compound & symmetry & functional & electronic permittivity by r2SCAN \\
\hline
Si6B7P7H36 & P2 & ML-DFT-r2SCAN & 2.58 \\